bcc Na(111) deposited on cubic ScS(100) / ML-r2SCAN+rVV10 (remark: this method failed a lab check) / work of separation: 0.45 J/m²
P6/mmm TaB2(0001) on P4/nmm BiOF(001) / ML-r2SCAN+rVV10 (remark: this method failed a lab check) / work of separation: 1.46 J/m²
tetragonal Ti2N(110) deposited on tetragonal NbO2(100) / ML-r2SCAN+rVV10 (remark: this method failed a lab check) / work of separation: 3.57 J/m²
rhombohedral Sr3P2O8(01-12) deposited on D88 Ti5Si3(0001) / ML-r2SCAN+rVV10 (remark: this method failed a lab check) / work of separation: 1.48 J/m²
rhombohedral NaYS2(10-14) deposited on cubic InSb(110) / ML-r2SCAN+rVV10 (remark: this method failed a lab check) / work of separation: 0.33 J/m²
α-Th(110) deposited on hexagonal Mg(10-10) / ML-r2SCAN+rVV10 (remark: this method failed a lab check) / work of separation: 1.77 J/m²
monoclinic Ni3Sn4(100) deposited on hexagonal BN(0001) / ML-r2SCAN+rVV10 (remark: this method failed a lab check) / work of separation: 0.51 J/m²
zinc-blende BeTe(110) deposited on trigonal SnS2(0001), lattice match 2 / ML-r2SCAN+rVV10 (remark: this method failed a lab check) / work of separation: 0.17 J/m²
cubic SrN2O6(100) deposited on cubic BaSnO3(100) / ML-r2SCAN+rVV10 (remark: this method failed a lab check) / work of separation: 0.59 J/m²
NaCl-type NdSb(100) deposited on tetragonal Co2B(101) / ML-r2SCAN+rVV10 (remark: this method failed a lab check) / work of separation: 2.22 J/m²
bcc Li(100) deposited on rhombohedral MoS2(0001) / ML-r2SCAN+rVV10 (remark: this method failed a lab check) / work of separation: 1.01 J/m²
orthorhombic LaRh(010) deposited on tetragonal BaTiO3(210), lattice match 2 / ML-r2SCAN+rVV10 (remark: this method failed a lab check) / work of separation: 1.74 J/m²
L21 Co2FeAl(111) deposited on cubic BP(110), lattice match 2 / ML-r2SCAN+rVV10 (remark: this method failed a lab check) / work of separation: 3.37 J/m²
TiSi2-type RuAl2(001) deposited on palmierite-type Ba3P2O8(0001) / ML-r2SCAN+rVV10 (remark: this method failed a lab check) / work of separation: 0.50 J/m²
Im-3m Ta(110) on Pmmm KAuO2(011) / ML-r2SCAN+rVV10 (remark: this method failed a lab check) / work of separation: 4.87 J/m²
tetragonal TiAl3(001) deposited on tetragonal Ti4O5(100) / ML-r2SCAN+rVV10 (remark: this method failed a lab check) / work of separation: 2.65 J/m²
MAX-phase Ti2AlN(0001) deposited on chalcopyrite MgGeP2(001) / ML-r2SCAN+rVV10 (remark: this method failed a lab check) / work of separation: 3.71 J/m²
tetragonal AgAlS2(101) deposited on tetragonal Ba2ZnN2(101), lattice match 3 / ML-r2SCAN+rVV10 (remark: this method failed a lab check) / work of separation: 1.17 J/m²
monoclinic Ga4GeO8(001) deposited on cubic Xe(100) / ML-r2SCAN+rVV10 (remark: this method failed a lab check) / work of separation: 0.15 J/m²
fcc Pt(111) deposited on cubic TaN(100) / ML-r2SCAN+rVV10 (remark: this method failed a lab check) / work of separation: 4.04 J/m²
perovskite Ti3AlN(110) deposited on pyrochlore La2Zr2O7(110) / ML-r2SCAN+rVV10 (remark: this method failed a lab check) / work of separation: 1.89 J/m²
cubic Ar(100) deposited on cubic ZnS(111)A, lattice match 3 / ML-r2SCAN+rVV10 (remark: this method failed a lab check) / work of separation: 0.15 J/m²
P-3m1 Sm2O2S(01-11) on P21/m Zn3Mo2O9(101), fit 2 / ML-r2SCAN+rVV10 (remark: this method failed a lab check) / work of separation: 0.89 J/m²
hexagonal CuScO2(11-22) deposited on rhombohedral Sr2NBr(10-14) / ML-r2SCAN+rVV10 (remark: this method failed a lab check) / work of separation: 1.43 J/m²
Fm-3m LiF(100) on I4/mmm Ca2ZnN2(001) / ML-r2SCAN+rVV10 (remark: this method failed a lab check) / work of separation: 0.55 J/m²
tetragonal WSi2(001) deposited on kesterite Cu2ZnSnS4(100) / ML-r2SCAN+rVV10 (remark: this method failed a lab check) / work of separation: 1.64 J/m²
cubic CsF(100) deposited on tetragonal YSi2(103) / ML-r2SCAN+rVV10 (remark: this method failed a lab check) / work of separation: 0.51 J/m²
cubic C(111) deposited on monoclinic As2Te3(100) / ML-r2SCAN+rVV10 (remark: this method failed a lab check) / work of separation: 2.11 J/m²
rock-salt LiF(100) deposited on cubic GeTe(100), lattice match 3 / ML-r2SCAN+rVV10 (remark: this method failed a lab check) / work of separation: 0.25 J/m²
rhombohedral La4Ti3O12(01-12) deposited on fcc Pd(100) / ML-r2SCAN+rVV10 (remark: this method failed a lab check) / work of separation: 1.59 J/m²
cubic V3Sb(100) deposited on tetragonal BaTiO3(100) / ML-r2SCAN+rVV10 (remark: this method failed a lab check) / work of separation: 2.70 J/m²
cubic KMgF3(100) deposited on SnSe(010) [Cmcm] / ML-r2SCAN+rVV10 (remark: this method failed a lab check) / work of separation: 0.36 J/m²